Estimated by a model fitted to DFT

surrogate HSE06 run on monoclinic ZrO2 (space group P21/c), Cl_O-Nb_Zr pair finished: binding energy with pair and constituents neutral = 1.07 eV
ML-estimated HSE06 run on silicon, H_i defect paired with the Si interstitial at nearest-neighbour distance finished: association energy for H_i(+1) + Si_i(0) → H_i–Si_i(+1) = 2.53 eV